Calculated results with some random noise added

approximate HSE06 run on baddeleyite (ZrO2), Ti_Zr substitution beside hafnium on the zirconium site finished: binding energy associated with Hf_Zr(0) + Ti_Zr(-1) → Hf_Zr–Ti_Zr(-1) = -0.04 eV